Machine-learning estimates, not calculations

When the nearest-neighbour pair of Li on the Al sublattice and the C-on-O substitution in α-Al2O3 is calculated with ML-HSE06, the binding energy for C_O(-1) + Li_Al(-2) → C_O–Li_Al(-3) is -1.32 eV.